Properties predicted by machine learning for possibly hypothetical materials (not first-principles results).

According to ML-r²SCAN, Sc₃Au₄Si₄ (space group P4/mbm, tetragonal) has a modulus of rigidity of 54 GPa.
At the ML-r²SCAN level, SrSnNb₄O₁₂ (space group P1̄, triclinic) shows a me* of 3.1 m_0.
According to ML-HSE06 + SOC, the interface of CdSTe (Te content 43.75%) with ZnO₀.₇₅Te₀.₂₅, pseudomorphic on GaSb(001) (remark: this method failed a lab check) has a VBO (CdS₀.₅₆₂₅Te₀.₄₃₇₅ relative to ZnO₀.₇₅Te₀.₂₅) of -0.21 eV.
At the ML-r²SCAN with HSE06's shift level, amorphous Ge55Se31S14 (remark: a learned potential made the glass; this method failed a lab check) shows an estimated optical band gap Eg from the Tauc plot of 0.67 eV.
At the ML-r²SCAN+rVV10 level, pertechnetyl fluoride (space group P2₁/c, monoclinic) shows a me* of 5.8 m_0.
At the ML-r²SCAN+rVV10 level, a-Sn–In–Zn–O (27.9 at.% Sn, 4.9 at.% In, 2.1 at.% Zn and 65.2 at.% O) (remark: a learned potential made the glass) shows a density of 6.60 g/cm^3.
According to an ML model of a learned potential, a-Si–Ta–Al–O–N (20.1 at.% Si, 11.7 at.% Ta, 1.7 at.% Al, 55.2 at.% O and 11.3 at.% N) has a density of 4.20 g/cm^3.
At the ML-r²SCAN level, BaSr₂Sc₆ (space group P6/mmm, hexagonal) shows a ħω_p of 1.64 eV.
At the ML-r²SCAN+rVV10 level, PtZr₂Se₆ (space group P3̄1m, trigonal) (at 300 K) shows a lattice thermal conductivity without isotope scattering of 7.7 W/(m·K).
According to ML-r²SCAN+rVV10, bilayer CuTa₂Te₄ (remark: this method failed a lab check) has an ideal work of separation of 0.404 J/m².
At the ML-r²SCAN+U level, lead titanium oxide (space group P4mm, tetragonal) shows an E_f of -2.57 eV atom⁻¹.
At the ML-r²SCAN, quasi-harmonic to first order level, aluminum antimonate (space group Pnc2, orthorhombic) shows a mean linear thermal expansion coefficient at room temperature from r2SCAN of 4.9 ppm/°C.
At the ML-r²SCAN level, Sc₅Ag₃(310) (space group I4/mcm, tetragonal) shows a surface formation energy of 1.31 J/m².
According to ML-HSE, Sb2P4O13 (space group C2/c) has a high-frequency dielectric constant ε∞ of 2.91.
At the ML-r²SCAN level, Be₅TiN₄ (space group Pnnm, orthorhombic) shows an effective mass of a hole (m*h) of 1.20 m_0.
At the ML-r²SCAN+rVV10 with HSE06 band edges level, P-6m2 GaSe(0001) on R-3m CdCl2(0001), fit 2 shows a VBO (GaSe relative to CdCl₂) of 3.40 eV.
According to ML-r²SCAN, OsPdBi₂(202̄1) (space group P3̄m1, trigonal) has a surface formation energy of 0.81 J/m².
At the ML-r²SCAN+rVV10 level, YCu4BiSb2S8 (space group P3m1) shows an effective mass of a hole (m*h) of 1.14 m_0.
At the ML-r²SCAN+rVV10 with HSE06 band edges level, V(110) on top of Li₃PO₄(010) shows an n-SBH of 3.20 eV.
At the ML-r²SCAN with HSE06's shift level, a-Zr–Al–Ti–O (28.1 at.% Zr, 3.4 at.% Al, 2.4 at.% Ti and 66.1 at.% O) (remark: a learned potential made the glass; this method failed a lab check) shows an estimated optical band gap Eg from the Tauc plot of 4.65 eV.
According to ML-HSE06 + SOC, the interface of InAsSb (Sb content 12.5%) with GaAs, pseudomorphic on GaSb(001) (remark: this method failed a lab check) has a CBO (GaAs relative to InAs₀.₈₇₅Sb₀.₁₂₅) of 0.18 eV.
According to ML-r²SCAN+rVV10, Be3SiAs2Se2 (space group P-4m2) has a modulus of rigidity of 62 GPa.
According to ML-r²SCAN, SrCaLa3Ga3Pd8 (space group Pnma) has a ħω_p of 2.61 eV.
At the ML-HSE level, a Tm_O center in Mg₃IO₆ (space group R3̄, rhombohedral) (remark: further charges may be stable; 4f levels left out) shows an ε(+1/0) − Ev of 1.93 eV.
At the ML-r²SCAN level, RbFe₂Se₂(131) (space group Cmcm, orthorhombic) shows a surface formation energy of 0.36 J/m².
At the ML-r²SCAN+D3 level, a-AsSeS (atomic ratio As:Se:S = 12:34:54) (remark: a learned potential made the glass) shows an energy of formation (E_form) of 0.05 eV atom⁻¹.
According to ML-HSE06 + SOC, the interface of InGaP (In content 18.75%) with AlGaAs (Al content 37.5%), pseudomorphic on GaAs(110) (remark: this method failed a lab check) has a VBO (In₀.₁₈₇₅Ga₀.₈₁₂₅P relative to Al₀.₃₇₅Ga₀.₆₂₅As) of -0.18 eV.
According to ML-r²SCAN+rVV10 with HSE06 band edges, a P_S center in ordered MoSe₀.₅S₁.₅ (space group P3m1, trigonal) (remark: further charges may be stable) has an ε(0/−1) − Ev of 0.07 eV.
According to ML-r²SCAN, the (110) surface of YMoN3 (space group Ama2) has an ionization potential of 5.61 eV.
At the ML-r²SCAN level, TaWH₂ (space group C2/m, monoclinic) shows a modulus of rigidity of 81 GPa.
At the ML-r²SCAN+rVV10 with HSE06 band edges level, a V_S center in Cu₂In₂Te₃S (space group C2, monoclinic) (remark: further charges may be stable) shows an ε(0/−1) − Ev of 0.92 eV.
At the ML-r²SCAN level, a neutral V_Ca center in CaTaNF₄ (space group C2/c, monoclinic) (Ca-rich) shows a defect formation energy of 9.89 eV.